Compound  Space group  Functional  Result
GaP2Ru2W  No. 26  ML-DFT (r2SCAN)  predicted band gap in the presence of spin-orbit coupling 0.0 eV
CuMnSO6  No. 10  ML-r2SCAN+U  vibrational zero-point energy 85 meV/atom
Na2IF  P4/nmm  ML-r2SCAN shifted to the HSE06 gap+SOC  ordinary refractive index at 589 nm 1.7
Ni2Mn3Sn2  No. 194  ML-DFT (r2SCAN)  plasmonic quality factor −ε1/ε2 at 633 nm 0.1
C8H12Cl4CuN6  P21/c  ML-r2SCAN+rVV10 shifted to the HSE06 gap  static index of refraction (electronic only) 1.8
K6Cu4BO7  No. 174  ML-r2SCAN+U  mean acoustic wave velocity 2.3 km/s
TiSi15Ni3Te18  No. 229  ML-r2SCAN+rVV10  magnetic moment 0.00 μ_B/atom
Ba9Mn3Cu4Ag3Hg3O28  No. 38  ML-r2SCAN+U and HSE06  highest electromechanical coupling k² in the thickness-shear mode 1 %
Y3Ga3Cr2O12  No. 230  ML-r2SCAN+U  vib. free energy (200 K) 62 meV/atom
Bi10Mo3O24  No. 5  ML-DFT (r2SCAN)  average LO phonon energy 43 meV
Ba5Ge2As6  No. 55  ML-r2SCAN+rVV10  DOS at EF 0.024 per eV per atom
Li6Hg4Se5  No. 114  ML-DFT (r2SCAN)  predicted change in band gap per unit volumetric strain -0.5 eV